Estimated by a model fitted to DFT

ML-predicted r2SCAN+rVV10 predicts that a Mo3B2 (100) [P4/mbm]/Nb (110) [Im-3m] stack has an interfacial work of separation of 5.2 J m⁻².
ML-predicted r2SCAN+rVV10 gives an Au2O3 (110) [Fdd2]/AlAs (110) [F-43m] stack an interfacial work of separation of 3.7 J m⁻².
ML-predicted r2SCAN+rVV10 predicts that a NiB (111) [Cmcm]/CoPt (100) [P4/mmm] stack has an interfacial work of separation of 4.6 J m⁻².
ML-predicted r2SCAN+rVV10 predicts that a ZnAl2Te4 (100) [I-4]/BaHfN2 (001) [P4/nmm] stack has an interfacial work of separation of 0.4 J m⁻².
ML-predicted r2SCAN+rVV10 gives a Be (10-10) [P63/mmc]/TiSb2 (110) [I4/mcm] stack an interfacial work of separation of 2.1 J m⁻².
ML-predicted r2SCAN+rVV10 predicts that Pm-3m NiAl(111) on Pm-3m LaPb3(111) has an interfacial work of separation of 2.2 J m⁻².
ML-predicted r2SCAN+rVV10 gives a ScNi2 (100) [Fd-3m]/Mo3Al2C (100) [P4132] stack an interfacial work of separation of 4.3 J m⁻².
ML-predicted r2SCAN+rVV10 predicts that an Au (111) coating on C-terminated Ti3AlC (111) (remark: this method has passed no lab check, and failed one on pairs that react) has an interfacial work of separation of 2.6 J m⁻².
ML-predicted r2SCAN+rVV10 predicts that a Pt (100) [Fm-3m]/PtSe2 (0001) [P-3m1] stack has an interfacial work of separation of 1.8 J m⁻².
ML-predicted r2SCAN+rVV10 predicts that P-6m2 MoP(0001) on Pm-3n Nb3Pt(100) has an interfacial work of separation of 5 J m⁻².
ML-predicted r2SCAN+rVV10 gives an Al5C3N (0001) [P63/mmc]/AlSb (111)B [F-43m] stack an interfacial work of separation of 0.8 J m⁻².
ML-predicted r2SCAN+rVV10 predicts that a NbN (10-12) [P-6m2]/KNbO3 (100) [Amm2] stack (remark: this method failed a lab check: work of separation) has an interfacial work of separation of 1.8 J m⁻².